Estimates for ideal, clean interfaces

Calculations on the Ru(0001) (P6_3/mmc)/Sb2Te3(0001) (R-3m) interface with ML-predicted r2SCAN+rVV10 (remark: this method failed a lab check: work of separation) yield a work per unit area to separate the interface into two free surfaces of 1.99 J m-2.